Estimates, from a fitted model

compound | ML-estimated thermal conductivity [W m⁻¹ K⁻¹]
AgCr₅S₈, 2.44
GaGeTe₃, 1.04
LaZn2P5Sn2, 1.98
BaGe2Sb2, 1.95
Dy₂WS₂O₁₃, 1.89
Zr0.75Ti0.25RuSb, 6.6
K₂LiRhF₆, 1.77
Sc₁.₀₄Yb₀.₉₆Si₂O₇, 4.98